Values estimated by a neural network (not calculations)

La2Hf2O7(110) (Fd-3m) on CaAgAs(10-10) (P-62m) | ML-r2SCAN+rVV10 with HSE06 band edges | VBO (La2Hf2O7 − CaAgAs) -4.06 eV
YPdSn2(100) [F-43m] | ML-r2SCAN | E_surf 0.77 J/m²
SrGe4(103) [I4/mmm] | ML-r2SCAN | WF 3.84 eV
CaBiF5 [P2_1/c] | ML-r2SCAN | hole effective mass 4.1 m0
a-La0.71Zn0.29Ox | ML-r2SCAN+rVV10 (remark: a learned potential made the glass) | density 6.13 g/cm3
HfZr7Al4In2H2C9(131) [Cmmm] | ML-r2SCAN | WF 3.68 eV
amorphous Zn77Mg23 oxide | ML-r2SCAN+rVV10 (remark: a learned potential made the glass) | elastic modulus (E) 93 GPa
Pt [P6_3/mmc], isolated Co solute atom | ML-r2SCAN | enthalpy of dissolution of the solute from its elemental form -0.66 eV
Ni(111) on Ga2O3(0001) (corundum structure) | ML-r2SCAN+rVV10 with HSE06 band edges | φBn 1.94 eV
TlYO3 [P6_3cm], V_O center | ML-r2SCAN with HSE06 band edges (remark: further charges may be stable) | (+/0) level relative to the valence band maximum 2.02 eV
Na2LiPa3Sb4As2 [P-1], V_Sb center | ML-DD-RSH-CAM (remark: further charges may be stable) | (+/0) level relative to the valence band maximum 0.69 eV
Sr3CoAs2O9(01-12) [P-3m1] | ML-r2SCAN | ionization potential 4.51 eV
Zn(0001) on Ta2O5(110) (B-type pentoxide structure) | ML-r2SCAN+rVV10 (remark: this method failed a lab check) | work of interfacial separation per unit area 0.70 J/m²
β-In0.25Al0.75GaO3–β-In0.5Al1.5O3 heterointerface on β-In1.25Sc0.75O3(−201) | an ML model of a dielectric-dependent hybrid with spin–orbit coupling (remark: this method failed a lab check) | CBO (β-Al1.5In0.5O3 − β-Al0.75In0.25GaO3) 0.53 eV
a-SiO2/a-HfO2 interface with P–Al oxide interlayer (cation ratio 75:25) | ML-r2SCAN (remark: a learned potential made the glass; this method failed a lab check; the HfO2 is largely crystalline) | ΔVth -0.281 V
TlBiTi2O6 [R3m] | ML-r2SCANh (remark: without LO-TO splitting) | ω_max(Γ) 780 1/cm